Task: estimate the ML-r2SCAN result for PuZnNi$_{4}$ in Cmmm, no. 65.
Answer: Debye temperature 339 K

Q: What does ML-r2SCAN+rVV10 give for HfGeS$_{3}$ in Pnma, no. 62?
A: The Debye temperature is 217 K.